Neural-network predictions for known or invented materials (not first-principles results).

With ML-r2SCAN+rVV10 with HSE06 band edges, we obtain for the Ir(111)–BaO-ended BaSnO$_3$(001) interface an electron injection barrier of 0.33 eV.